Approximate values from a learned model for materials that may not exist:

When a-As₀.₂₁Se₀.₄₅S₀.₃₄ is calculated with ML-r2SCAN with HSE06's shift (remark: a learned potential made the glass; this method failed a lab check), the predicted band gap energy by the Tauc method is 1.77 eV. When amorphous ZrO₂ with a TiCu overlayer, with 7 interfacial O atoms per nm² is calculated with ML-DFT-r2SCAN (remark: a learned potential made the glass), the unrelaxed interfacial separation energy per unit area is 3.90 J/m^2. We ran ML-DFT-r2SCAN on Zr₂Pd₄Pt [C2/m] and found that its predicted band gap is 0.00 eV. We ran ML-r2SCAN+D4 on Ca2Sb2N [Fm-3m] and found that its incompressibility is 53 GPa. When P4/mmm FePt(001) on Im-3 IrP3(110) is calculated with ML-r2SCAN+rVV10 with HSE06 band edges (remark: this method failed a lab check), the n-type Schottky barrier height is 1.05 eV. When the Sb(0001)–monolayer phosphorene interface is calculated with ML-r2SCAN+rVV10, the unrelaxed separation energy per unit area is 0.31 J/m^2. We ran ML-RPBE on Ta₅Ga₂C₃ (011̄2) [R3̄m] and found that its RPBE adsorption energy of H is -0.35 eV. We ran ML-r2SCAN with hybrid band edges on amorphous Ho0.9Ge0.1O1.55 on 4H-SiC (remark: a learned potential made the glass; this method failed a lab check; 4f levels left out) and found that its conduction-edge offset (barrier for electrons) is -0.02 eV. When Ca₈Mn₃As₈ [C2/m] is calculated with ML-DFT-r2SCAN, the heat of formation is -1.15 eV/atom. When a-SiBaMgOxNy (Si:Ba:Mg = 83:9:8, O:N = 48:52) is calculated with ML-r2SCAN+rVV10 (remark: a learned potential made the glass), the modulus of elasticity is 132 GPa. When Ru and Cu on each other's sites in CuRuO3 [P21/c] (charge: 0) is calculated with ML-DFT-r2SCAN, the defect formation energy E_form of a closely spaced antisite pair is 1.35 eV. We ran ML-DFT-r2SCAN on the amorphous SiO₂/HfO₂ interface modified by an oxide layer of 75 at.% Bi and 25 at.% Gd on a cation basis (remark: a learned potential made the glass; this method failed a lab check; the HfO2 is largely crystalline) and found that its ΔVt is -0.667 V.